Surrogate-model predictions

Ta (110) on PdTe$_2$ (0001) by ML-r²SCAN+rVV10 → work of separation W$_{sep}$ 2.63 J/m^2